ML estimates for materials that may not exist:

[ML-r2SCAN shifted to the HSE06 gap + SOC] KRbNaTlI₄ in F-43m, no. 216: refractive index extrapolated to infinite wavelength = 1.84
[ML-r²SCAN] Si₅Pd₃W in Pnna, no. 52: constant-volume specific heat (Cv, 298 K) = 0.309 J/(g K)